Estimated by a model fitted to DFT

{"formula": "I4/mcm Ba3SiO5(001) on Pa-3 MgTe2(100)", "xc": "surrogate r2SCAN+rVV10", "work of separation [J/m²]": 0.97}
{"formula": "film of Fm-3m Rh(100) on I-42m Cu₂CdSnS₄(001)", "xc": "surrogate r2SCAN+rVV10", "remark": "this method failed a lab check: work of separation", "work of separation [J/m²]": 2.37}
{"formula": "I4/mcm TiSb2(110) on P4/mmm CoPt(001)", "xc": "surrogate r2SCAN+rVV10", "work of separation [J/m²]": 3.4}
{"formula": "film of I4/m Ti₄O₅(100) on Pbam Ru₅Si₃(100)", "xc": "surrogate r2SCAN+rVV10", "work of separation [J/m²]": 3.67}